Estimates, from a fitted model

Table. ML-estimated band gap [eV].
Cs2PdSe6F2 | 1.53
Bi$_{2}$I$_{2}$MoO$_{11}$ | 3.01
ErTlAg2F3 | 2.24
La$_{2}$Na$_{2}$S$_{6}$SbTl | 2.23
Sr0.04Eu0.96ScCuS3 (Cmcm) | 1.65
InS$_{3}$Sb | 1.68
LaLiSeTe | 2.12
Rb2LiTbBr6 | 5.43
Tm2ZnSe4 | 1.94
N$_{2}$O$_{3}$PtW$_{2}$ | 1.10
LaSb$_{0.95}$Ir$_{0.05}$Se$_{2}$O | 0.85
Mg$_{0.6}$S$_{4}$WZn$_{0.4}$ | 2.06
I$_{4}$SrY | 1.98
Cd$_{2}$Sb$_{4}$SiSn | 0.46
Ba$_{3}$EuNb$_{3}$O$_{12}$ | 3.38
Br$_{18}$Cl$_{4}$Cs$_{6}$Re$_{3}$Zr | 1.77
In$_{1.03}$Ga$_{0.97}$CuS$_{3.5}$ | 1.90
CoC2(ON)2 | 3.86
Na$_{6}$PtS$_{5}$ | 1.80
Cl$_{3}$MoNd$_{3}$O$_{6}$ | 3.13
BGa$_{4}$N$_{5}$ | 3.86
Hg$_{0.9}$Mn$_{0.1}$Te | 0.42
Ag0.52Ba0.48CuTeF | 1.23
As$_{4}$HgK$_{2}$Se$_{8}$ | 1.73